Output of a DFT surrogate

compound  symmetry  theory  result
YGe₂AsSe₉S₃  No. 164  ML-r2SCAN+rVV10  mh 1.38 m_0
C₇H₅ClO₃  No. 14  ML-r2SCAN meta-GGA  mh 6.1 m_0
GdAlS₃  No. 62  ML-r2SCAN meta-GGA  mh 0.93 m_0
KLaSeS₃  No. 11  ML-r2SCAN+rVV10  mh 1.47 m_0
Hf3SnO8  P2  an ML model of a calculation of effective masses (r2SCAN on HSE06's structure, without spin-orbit coupling)  average hole effective mass 3.8 m_0
FePt₂SbO₈  No. 3  ML-r2SCAN+U  mh 3.02 m_0
Cu₃Mn(SeO₃)₄  No. 2  ML-r2SCAN+U  mh 5.7 m_0
Ba2Mn3F10  P21/c  ML-r2SCAN+U  mh 29.2 m_0